Estimates, from a fitted model

# ML-estimated fundamental gap [eV]; ML-estimated energy of formation [eV/atom]; ML-estimated static dielectric constant ε(0); ML-estimated thermal conductivity κ [W/(m K)]; ML-estimated high-frequency dielectric constant
InBi₀.₀₁Sb₀.₉₉ = 0.17, -0.15, 17.2, 9.6, 16
In₀.₈Sm₀.₂AsSe₃ [Cmc2₁, orthorhombic] = 1.42, -0.50, 31.6, 0.53, 10
LiH₁.₉F₀.₁ClO = 7.41, -1.53, 7.6, 1.49, 2.5
Y₂MnIrO₆ = 0.73, -2.66, 16.8, 3.29, 6.3
K₃RbNd₂As₂S₁₀ = 2.49, -1.31, 10.9, 0.77, 4.5
Li3Ge5As6 = 1.13, -0.31, 16.0, 4.10, 12
Co₀.₉₆Cu₀.₀₄Br₂ = 3.47, -0.72, 5.6, 2.45, 4.0
NaLiBi2S4 = 0.71, -0.77, 68, 0.81, 9